Estimated by a model fitted to DFT

Crystal; Space group; System; Method; Result
germanium; -; Si–Cl defect pair (Si_Ge–Clᵢ); surrogate HSE06; binding energy (positive if they attract) (Si_Ge(0) + Cl_i(+1) → Si_Ge–Cl_i(+1)) 0.28 eV
gallium mononitride; -; K–Zr defect pair (KGa–ZrGa); ML-estimated HSE06; binding energy (positive if they attract) (K_Ga(-1) + Zr_Ga(+1) → K_Ga–Zr_Ga(0)) 0.68 eV
boron nitride; F4̄3m, cubic; Ba–Ta defect pair (BaB–TaB); ML-estimated HSE06; binding energy (positive if they attract) (Ba_B(-1) + Ta_B(+1) → Ba_B–Ta_B(0)) 1.38 eV
molybdenite (molybdenum(IV) sulfide); P6₃/mmc, hexagonal; Be–P defect pair (BeMo–PMo); surrogate HSE06; binding energy (positive if they attract) (Be_Mo(-1) + P_Mo(0) → Be_Mo–P_Mo(-1)) 0.7 eV
zinc monoxide; -; As–Sn defect pair (AsZn–SnZn); estimated HSE06; binding energy (positive if they attract) (As_Zn(+1) + Sn_Zn(+2) → As_Zn–Sn_Zn(+3)) -0.61 eV
zinc blende Si₀.₅Ge₀.₅; -; C–N defect pair (CSi–NSi), long-range-ordered alloy; ML-predicted HSE06; binding energy (positive if they attract) (Fermi level at mid-gap) 0.17 eV
hexagonal La2O3; P-3m1; Al on La's site next to Lu on La's site; ML-predicted HSE06; binding energy (positive if they attract) (between neutral defects) 0.14 eV
α-calcium difluoride; -; Zn–Cu defect pair (Zn_Ca–Cuᵢ); estimated HSE06; binding energy (positive if they attract) (Zn_Ca(0) + Cu_i(+1) → Zn_Ca–Cu_i(+1)) 0.72 eV
ceria (cerium(IV) oxide); Fm3̄m, cubic; Ta–Li defect pair (Ta_Ce–Liᵢ); surrogate HSE06; binding energy (positive if they attract) (Fermi level at mid-gap) 0.3 eV
cubic Sc2O3; Ia-3; Hf on Sc's site next to N on O's site; ML-predicted HSE06; binding energy (positive if they attract) (Hf_Sc(+1) + N_O(+2) → Hf_Sc–N_O(+3)) -0.62 eV
quartz (silicon(IV) oxide); P3₂21, trigonal; Al–Sr defect pair (AlSi–SrSi); ML-estimated HSE06; binding energy (positive if they attract) (Al_Si(0) + Sr_Si(+1) → Al_Si–Sr_Si(+1)) 1.96 eV
α-aluminium oxide; R3̄c, rhombohedral; Be–C defect pair (Be_Al–Cᵢ); estimated HSE06; binding energy (positive if they attract) (Be_Al(-1) + C_i(+1) → Be_Al–C_i(0)) 1.5 eV